Estimated by a model fitted to DFT

ML-HSE06 gives the carbon–vacancy complex (C_i–V_Se) in 2H-WSe2 (space group P63/mmc) (remark: shallow levels aren't counted) a transition level above valence band (0/-1) of 1.31 eV. estimated HSE06 gives the nickel–cobalt complex (Ni_i–Co_i) in Si2N2O (space group Cmc21) (remark: shallow levels aren't counted) a transition level above valence band (+3/+2) of 0.52 eV. ML-estimated HSE06 predicts that the carbon–vacancy complex (C_i–V_Ti) in anatase TiO2 (space group I41/amd) (remark: shallow levels aren't counted) has a transition level above valence band (+4/+2) of 1.27 eV. ML-estimated HSE06 predicts that Li on C's site next to a vacancy of C in 4H-SiC (space group P63mc) (remark: shallow levels aren't counted) has a transition level above valence band (+2/+1) of 0.61 eV. surrogate HSE06 gives the zirconium–strontium complex (Zr_Y–Sr_Y) in cubic Y2O3 (space group Ia-3) (remark: shallow levels aren't counted) a transition level above valence band (-1/-2) of 5.59 eV. ML-estimated HSE06 predicts that Fe on Al's site next to interstitial H in alpha-Al2O3 (space group R-3c) (remark: shallow levels aren't counted) has a transition level above valence band (0/-2) of 5.92 eV. estimated HSE06 predicts that the tin–manganese complex (Sn_Hf–Mn_Hf) in HfO2 (hafnium oxide) (space group Pca21) (remark: shallow levels aren't counted) has a transition level above valence band (-4/-5) of 5.14 eV. ML-HSE06 predicts that the lithium–arsenic complex (Li_Be–As_O) in wurtzite BeO (remark: shallow levels aren't counted) has a transition level above valence band (+2/+1) of 2.02 eV. ML-predicted HSE06 predicts that the sodium–copper complex (Na_i–Cu_i) in α-quartz SiO2 (space group P3221) (remark: shallow levels aren't counted) has a transition level above valence band (+2/0) of 4.46 eV. estimated HSE06 gives the tin–antimony complex (Sn_Si–Sb_Si) in HfSiO4 (space group I41/amd) (remark: shallow levels aren't counted) a transition level above valence band (+1/-1) of 4.64 eV. surrogate HSE06 predicts that the vacancy–tantalum complex (V_N–Ta_Al) in wurtzite AlN (space group P63mc) (remark: shallow levels aren't counted) has a transition level above valence band (-1/-2) of 5.36 eV. ML-predicted HSE06 predicts that the magnesium–calcium complex (Mg_Zr–Ca_Zr) in monoclinic ZrO2 (remark: shallow levels aren't counted) has a transition level above valence band (0/-2) of 1.33 eV. surrogate HSE06 gives the potassium–phosphorus complex (K_i–P_C) in cubic diamond (C) (remark: shallow levels aren't counted) a transition level above valence band (+1/0) of 4.3 eV. surrogate HSE06 predicts that the silicon–indium complex (Si_Zn–In_Zn) in cubic ZnSe (remark: shallow levels aren't counted) has a transition level above valence band (+3/+1) of 1.59 eV. ML-HSE06 predicts that the silicon–antimony complex (Si_Zn–Sb_Ga) in InGaZnO4 (indium gallium zinc oxide) (space group P2/m) (alloy with ordered site occupancy) (remark: shallow levels aren't counted) has a transition level above valence band (+4/+2) of 2.75 eV. ML-estimated HSE06 gives the niobium–gallium complex (Nb_La–Ga_O) in A-La2O3 (remark: shallow levels aren't counted) a transition level above valence band (+7/+5) of 1.84 eV. estimated HSE06 gives N on O's site next to interstitial F in α-SnO (space group P4/nmm) (remark: shallow levels aren't counted) a transition level above valence band (0/-2) of 0.58 eV. ML-HSE06 predicts that a complex of an interstitial vanadium atom and a vacancy on the nitrogen sublattice in hexagonal BN (remark: shallow levels aren't counted) has a transition level above valence band (+1/0) of 3.87 eV. ML-HSE06 gives the lithium–iron complex (Li_i–Fe_Ti) in tetragonal TiSrO3 (space group I4/mcm) (remark: shallow levels aren't counted) a transition level above valence band (+2/+1) of 0.74 eV. ML-estimated HSE06 predicts that Ta on Cu's site next to interstitial Li in Cu2O (space group Pn-3m) (remark: shallow levels aren't counted) has a transition level above valence band (+2/+1) of 1.11 eV. ML-estimated HSE06 predicts that C on O's site next to Li on Sn's site in rutile SnO2 (space group P42/mnm) (remark: shallow levels aren't counted) has a transition level above valence band (+1/-1) of 2.52 eV. ML-predicted HSE06 gives the lithium–antimony complex (Li_i–Sb_Ga) in zinc-blende GaAs (remark: shallow levels aren't counted) a transition level above valence band (+3/+1) of 1.04 eV. estimated HSE06 gives the iron–magnesium complex (Fe_i–Mg_Mo) in 2H-MoS2 (space group P63/mmc) (remark: shallow levels aren't counted) a transition level above valence band (0/-1) of 0.32 eV. ML-estimated HSE06 predicts that the chromium–hafnium complex (Cr_i–Hf_Al) in rhombohedral perovskite AlLaO3 (remark: shallow levels aren't counted) has a transition level above valence band (+1/0) of 4.84 eV. estimated HSE06 predicts that the vacancy–sulfur complex (V_In–S_O) in c-In2O3 (remark: shallow levels aren't counted) has a transition level above valence band (+1/-1) of 2.4 eV. estimated HSE06 predicts that the chromium–tellurium complex (Cr_i–Te_Ge) in diamond-cubic Ge (space group Fd-3m) (remark: shallow levels aren't counted) has a transition level above valence band (+2/+1) of 0.61 eV. ML-predicted HSE06 predicts that the potassium–iron complex (K_i–Fe_Ga) in hexagonal GaN (remark: shallow levels aren't counted) has a transition level above valence band (+1/0) of 2.07 eV. ML-predicted HSE06 predicts that the oxygen–chlorine complex (O_i–Cl_i) in zinc-blende AlAs (space group F-43m) (remark: shallow levels aren't counted) has a transition level above valence band (+1/-1) of 1.26 eV. ML-HSE06 gives the chromium–oxygen complex (Cr_i–O_Si) in diamond cubic Si (remark: shallow levels aren't counted) a transition level above valence band (+1/0) of 0.33 eV. ML-estimated HSE06 gives the carbon–arsenic complex (C_O–As_Sc) in C-type Sc2O3 (remark: shallow levels aren't counted) a transition level above valence band (+2/0) of 3.16 eV. surrogate HSE06 predicts that Al on Hf's site next to Sr on Hf's site in HfZrO4 (space group Pc) (an ordered alloy) (remark: shallow levels aren't counted) has a transition level above valence band (0/-1) of 1.03 eV. ML-HSE06 gives Y on Si's site next to a vacancy of Si in β-Si3N4 (space group P63/m) (remark: shallow levels aren't counted) a transition level above valence band (+1/0) of 0.71 eV.